Properties predicted by machine learning for real and hypothetical materials (not simulated directly)

Crystal & Space group & Case & Method & Remark & Result \\
\hline
(103)-oriented Mg3BeTe4 surface & Pmn2_1 & - & ML-r2SCAN+rVV10 & - & γ_surf 0.4 J m⁻² \\
SrMgSi4O10 & P4/ncc & vacancy-mediated Sr self-diffusion, ion charge: 2, path: the easiest & ML-HSE06 on a learned potential's paths & - & E_m 2.6 eV \\
GaTe monolayer contacted by Ga(010) & - & - & ML-r2SCAN+rVV10 with HSE06 band edges & this method failed a lab check & Φ_Bn 0.7 eV \\
Cu2Ba2Se3Te & C2 & - & ML-r2SCAN & - & B_0 42 GPa \\